Machine-learning estimates for possibly hypothetical materials:

ML-DFT-HSE06 run on monoclinic Na6Sb3P5Se12S3 [C2, monoclinic] finished: predicted energy gap = 2.33 eV
ML-HSEsol run on tetragonal PbCu7Co8Te16 [I-4, tetragonal] finished: predicted energy gap = 0.00 eV
ML-DFT-HSE06 run on tetragonal Zn4HfN4 [I4/m, tetragonal] finished: predicted energy gap = 1.64 eV
ML-DFT-HSE06 run on rhombohedral Ca4Sn3GeN8 [R-3m, rhombohedral] finished: predicted energy gap = 2.44 eV
ML-DFT-HSE06 run on orthorhombic Y20Cu3Pt6Rh2Au9 [Cmmm, orthorhombic] finished: predicted energy gap = 0.00 eV
ML-DD-RSH-CAM with spin-orbit coupling run on monoclinic SrCa3Ga2Sb2N8 [Pc, monoclinic] finished: predicted energy gap = 3.43 eV
ML-DFT-HSE06 run on tetragonal Ba2Ca2As2Se [I4/mmm, tetragonal] finished: predicted energy gap = 1.17 eV
ML-G0W0 with spin-orbit coupling run on rhombohedral ordered Cd0.5Zn0.5S [R3m, rhombohedral] finished: predicted energy gap = 2.73 eV